Neural-network predictions for materials that may not exist (not first-principles results)

(111) fcc Pt surface
functional: ML-r²SCAN
r²SCAN adsorption energy of O: 1.31 eV

(001) ScCoRh surface (space group #51)
functional: ML-RPBE
adsorption energy of atomic hydrogen at the GGA-RPBE level: -0.66 eV